Rough figures, taken from calculations and perturbed at random

Crystal  Space group  Case  Method  Charge-conserving binding energy for In_Zn(+1) + N_Se(-1) → In_Zn–N_Se(0) [eV]
zinc-blende ZnSe  F-43m  complex of substitutional In on the Zn sublattice and a N atom occupying a Se site  approximate HSE06  0.82